Properties predicted by machine learning for real and hypothetical materials (not simulated directly)

ML-r2SCAN+rVV10 run on WC-type ZrTe(101̄1) on top of AgGa(101̄) (C2/m), fit 2 (remark: this method failed a lab check) finished: work of separation = 2.02 J/m²
ML-r2SCAN+rVV10 run on hexagonal Ti₂InN(0001) on top of cubic Ge(100), fit 3 (remark: this method failed a lab check) finished: work of separation = 3.42 J/m²
ML-r2SCAN+rVV10 run on orthorhombic Ba₂ZnAs₂(010) on top of rhombohedral Ga₂O₃(0001) (remark: this method failed a lab check) finished: work of separation = 1.45 J/m²
ML-r2SCAN+rVV10 run on cubic Mg₂Sn(110) on top of hexagonal Nb₅N₆(0001) (remark: this method failed a lab check) finished: work of separation = 1.77 J/m²
ML-r2SCAN+rVV10 run on cubic GaP(110) on top of triclinic HfZrO₄(001) [baddeleyite (001)] (remark: this method failed a lab check) finished: work of separation = 0.95 J/m²
ML-r2SCAN+rVV10 run on tetragonal NbP(101) on top of rhombohedral SrZrN₂(101̄4) (remark: this method failed a lab check) finished: work of separation = 1.71 J/m²
ML-r2SCAN+rVV10 run on orthorhombic Mo₂C(101) on top of rock-salt KH(100) (remark: this method failed a lab check) finished: work of separation = 1.31 J/m²
ML-r2SCAN+rVV10 run on Fm-3m Au(110) on R-3c LaAlO3(10-14) (remark: this method failed a lab check) finished: work of separation = 1.01 J/m²
ML-r2SCAN+rVV10 run on trigonal La₂O₃(0001) on top of tetragonal PtS(112), fit 2 (remark: this method failed a lab check) finished: work of separation = 1.15 J/m²
ML-r2SCAN+rVV10 run on orthorhombic CaCl₂(100) on top of trigonal CaMg₂As₂(0001) (remark: this method failed a lab check) finished: work of separation = 0.39 J/m²
ML-r2SCAN+rVV10 run on CsCl-type TbZn(110) on top of ε-ZnO₂H₂(010) (remark: this method failed a lab check) finished: work of separation = 2.00 J/m²
ML-r2SCAN+rVV10 run on cubic Fe(110) on top of hexagonal La(0001) (remark: this method failed a lab check) finished: work of separation = 2.99 J/m²
ML-r2SCAN+rVV10 run on orthorhombic CaTiO₃(100) on top of tetragonal ZnF₂(101) (remark: this method failed a lab check) finished: work of separation = 1.70 J/m²
ML-r2SCAN+rVV10 run on orthorhombic SrNbO₃(010) on top of orthorhombic FeP₂(101) (remark: this method failed a lab check) finished: work of separation = 2.59 J/m²
ML-r2SCAN+rVV10 run on trigonal Te(101̄0) on top of TiO₂(112) (I4₁/amd) (remark: this method failed a lab check) finished: work of separation = 0.26 J/m²
ML-r2SCAN+rVV10 run on Heusler Co₂FeGa(100) on top of β-WP₂(021) (remark: this method failed a lab check) finished: work of separation = 4.10 J/m²